These calculated values have been blurred a little, so none is exact.

For the barrier to migration along the (0 0 1) plane of interstitial arsenic diffusion in hexagonal BN (-1 charge state), approximate HSE06 yields 0.37 eV.
The migration energy (E_m) for three-dimensional transport that approximate r²SCAN assigns to interstitial molybdenum diffusion in diamond-cubic Si (neutral) (remark: At the highest saddle the closed shell isn't the lowest electronic state; If the spin changes on the way, to 2 unpaired electrons, the barrier in r2SCAN could be as low as 2.26 eV; If the spin changes on the way, to 2 unpaired electrons, the barrier in HSE06 could be as low as 2.20 eV; If the spin changes on the way, to 4 unpaired electrons, the barrier in r2SCAN in the smaller cell could be as low as 2.32 eV) is 2.5 eV.
Applied to vacancy-mediated vanadium diffusion on the nickel sublattice in orthorhombic NiSi (remark: The search reached its limit of time before it had tried every likely hop, so a lower path is likelier than usual), approximate r²SCAN gives the migration barrier along [0 1 0] as 2.5 eV.
Note on interstitial silicon diffusion in wurtzite GaN (+4 charge state) (remark: In r2SCAN another form that isn't compact lies up to 0.1 eV below the one that the barrier counts from): barrier to migration along the (0 0 1) plane with approximate r²SCAN is 2.0 eV.
